ML-HSEsol predicts that K₂SI₄ (I4/mmm) has a static permittivity of 10.7. ML-HSE06 predicts that SrDy₂S₄ (I4̄2d) has a static permittivity of 19.4. ML-r²SCAN gives LuGeSbO₆ (P312) a static permittivity of 12.1. ML-r2SCAN+U, with HSE06's ε∞ gives SbGaNb2O8 (C2/m) a static permittivity of 68.